| Formula | Space group | Method | Largest effective transverse piezoelectric coefficient of a clamped film [C/m²] |
|---|---|---|---|
| monoclinic In$_9$Si$_2$O$_{19}$Ga | Cm | ML-r²SCAN | 0.80 |
| monoclinic CoAgBaF$_6$ | C2 | ML-r2SCAN+U and HSE06 | 0.60 |
| trigonal Li$_2$SiF$_6$ | P321 | ML-r²SCAN | 0.133 |
| Cu2ZnSiS4 | P-4 | ML-r²SCAN | 0.119 |
| monoclinic HfSe$_5$ | Cm | ML-r2SCAN+rVV10 and r2SCAN | 1.48 |
| Zn2HgSnTe4 | I-42m | ML-r2SCAN+rVV10 and r2SCAN | 0.114 |
| cubic BeMg$_3$S$_4$ | P$\bar{4}$3m | ML-r2SCAN+rVV10 and r2SCAN | 0.255 |
| YInSeO | P-6m2 | ML-r2SCAN+rVV10 and r2SCAN | 0.294 |